Surrogate-model predictions

monoclinic HfO2 (P21/c, monoclinic), interstitial F atom neighboring an interstitial Mn atom; ML-predicted hybrid DFT (HSE06) (remark: shallow levels aren't counted); transition level above valence band (+4/+3): 0.71 eV